Estimates for ideal, clean interfaces

LaAlO3 (10−14)/Li (110) interface by surrogate r2SCAN+rVV10 (remark: this method failed a lab check: a work of adhesion's change between two substrates) => work of separation 1.34 J/m²
Pd16S7 (110) deposited on Ni2Si (001) by surrogate r2SCAN+rVV10 => work of separation 3.47 J/m²
YAg (111) deposited on Ta2AlC (0001) by surrogate r2SCAN+rVV10 => work of separation 3.23 J/m²
BeAl2O4 (100) deposited on MgF2 (101) by surrogate r2SCAN+rVV10 => work of separation 1.59 J/m²
Ti3B4 (001) deposited on SrSi6N8 (110) by surrogate r2SCAN+rVV10 (remark: this method failed a lab check: work of separation) => work of separation 3.36 J/m²
FeNi3 (110) deposited on Co2FeAl (110) by surrogate r2SCAN+rVV10 => work of separation 4.22 J/m²
BaO2 (110) deposited on PtS (101) by surrogate r2SCAN+rVV10 => work of separation 0.84 J/m²
TaRu (101) deposited on HfSiO4 (110) by surrogate r2SCAN+rVV10 (remark: this method failed a lab check: work of separation) => work of separation 1.96 J/m²
hexagonal MoTe2 (0001) deposited on ZnV2O6 (001) by surrogate r2SCAN+rVV10 => work of separation 0.23 J/m²
R-3m RbNdS2(10-14) on P-3m1 MgBr2(0001) by surrogate r2SCAN+rVV10 => work of separation 0.22 J/m²
La4Ti3O12 (0001) deposited on Tm2O2S (0001) by surrogate r2SCAN+rVV10 => work of separation 1.1 J/m²
LaTe (100) deposited on Th3N4 (0001) by surrogate r2SCAN+rVV10 (remark: this method failed a lab check: work of separation) => work of separation 1.28 J/m²